crystal & symmetry & system & functional & remark & result \\
\hline
SrRhOsO$_{6}$ & P312, No. 149 & - & ML-PBEsol+U & - & static k value 20.3 \\
amorphous Ni77La11Hf12 & - & - & ML-DFT-r2SCAN & a learned potential made the glass & energy of formation -0.21 eV atom⁻¹ \\
Li$_{8}$Nb$_{2}$NpO$_{12}$Rb & P2$_{1}$/m, No. 11 & - & ML-r2SCAN+D4 & - & bulk modulus 80 GPa \\
Mg$_{2}$SiO$_{4}$ & Imma, No. 74 & C interstitial defect (C$_\text{i}$), growth conditions giving the lowest defect formation energy & ML-r2SCAN with HSE06 band edges & further charges may be stable & formation energy ΔE$_{f}$ with the Fermi level at the center of the bandgap 6.70 eV \\
NaVO$_{3}$ & Pbcm, No. 57 & (010) facet & ML-r2SCAN+U+rVV10 & - & surface energy σ 0.46 J m-2 \\
MnPt14Cu & P4/mmm & (102) surface & ML-RPBE & - & DFT-RPBE adsorption energy E$_{ads}$ of H -0.43 eV \\
Ta$_{2}$Si(101)/Na(110) interface & - & - & ML-r2SCAN+rVV10 & this method failed a lab check & W$_{sep}$ 1.36 J m-2 \\
Be10Sb3Te8As & Cccm & - & ML-r2SCAN+rVV10 & - & shear modulus μ 38.2 GPa \\
cubic Ba2UZn20Cu3Ru2 & Fd-3m & - & ML-DFT-HSE06 & - & predicted bandgap 0.00 eV \\
Hg$_{0.125}$Zn$_{0.5}$Cd$_{0.375}$S–GaAsP (P fraction 0.75) heterointerface, strained to GaAs (001) & - & - & ML-HSE06 with spin–orbit coupling & this method failed a lab check & conduction band offset ΔE$_{c}$ (positive if lower in Hg$_{0.125}$Zn$_{0.5}$Cd$_{0.375}$S) 0.54 eV \\
ZrS$_{3}$ monolayer in contact with Nb(110) & - & - & ML-r2SCAN+rVV10 with HSE06 band edges & this method failed a lab check & n-SBH -0.04 eV \\
AcMg$_{3}$Sc$_{3}$GeIr & P$\bar{6}$2m, No. 189 & (10$\bar{1}$0) facet & ML-DFT-PBEsol & - & work function φ 2.94 eV \\
Sc$_{4}$SiTe$_{3}$ & P2/c, No. 13 & (121) facet & ML-DFT-r2SCAN & - & surface energy σ 0.55 J m-2 \\
Cu$_{7}$Sb & P$\bar{6}$m2, No. 187 & - & ML-r2SCAN+rVV10 & - & predicted bandgap 0.00 eV \\
Ag$_{2}$O & Cmcm, No. 63 & neutral Ag vacancy defect (Vac$_\text{Ag}$), Ag-rich & ML-r2SCAN+rVV10 & - & formation energy E$_{f}$ 0.66 eV \\
Cs$_{4}$MgZr$_{16}$Bi$_{4}$ & P$\bar{3}$m1, No. 164 & - & ML-DFT-r2SCAN & - & predicted bandgap 0.00 eV \\